Machine-learning estimates, not calculations

{"formula": "cubic Al (100)/rhombohedral NaInSe2 (01-12)", "xc": "estimated r²SCAN+rVV10", "remark": "this method failed a lab check: work of separation", "separation work [J m⁻²]": 0.56}
{"formula": "cubic NiO (100)/orthorhombic FeAs2 (101)", "xc": "estimated r²SCAN+rVV10", "separation work [J m⁻²]": 1.07}
{"formula": "cubic HoHg (100)/cubic NbC (100)", "xc": "estimated r²SCAN+rVV10", "separation work [J m⁻²]": 2.8}
{"formula": "P42/mnm MoO2(100) on P213 PdGa(110)", "xc": "estimated r²SCAN+rVV10", "separation work [J m⁻²]": 1.15}
{"formula": "cubic Ag (100)/hexagonal BeO (11-20)", "xc": "estimated r²SCAN+rVV10", "remark": "this method failed a lab check: work of separation", "separation work [J m⁻²]": 0.53}
{"formula": "monoclinic Cu6Sn5 (100)/cubic NbO (110)", "xc": "estimated r²SCAN+rVV10", "separation work [J m⁻²]": 1.98}
{"formula": "cubic ZrIr3 (100)/hexagonal VB2 (10-11)", "xc": "estimated r²SCAN+rVV10", "separation work [J m⁻²]": 4.7}
{"formula": "tetragonal CuAu (110)/monoclinic ZrSe3 (001)", "xc": "estimated r²SCAN+rVV10", "remark": "this method failed a lab check: work of separation", "separation work [J m⁻²]": 0.97}
{"formula": "tetragonal ZnAl2Se4 (100)/cubic LiF (100)", "xc": "estimated r²SCAN+rVV10", "separation work [J m⁻²]": 0.13}
{"formula": "cubic ZrW2 (111)/trigonal Mg4Ta2O9 (0001)", "xc": "estimated r²SCAN+rVV10", "remark": "this method failed a lab check: work of separation", "separation work [J m⁻²]": 2.5}
{"formula": "hexagonal BeO (11-20)/cubic GaN (100)", "xc": "estimated r²SCAN+rVV10", "separation work [J m⁻²]": 2.89}
{"formula": "cubic Fe (110)/hexagonal Ta4AlC3 (0001)", "xc": "estimated r²SCAN+rVV10", "separation work [J m⁻²]": 5.05}